Estimated by a model fitted to DFT

We ran ML-predicted r2SCAN on manganese migration by the interstitial mechanism in ZrO2 (P42/nmc) (tetragonal, charge +2) and found that its hopping barrier for long-range diffusion is 2 eV.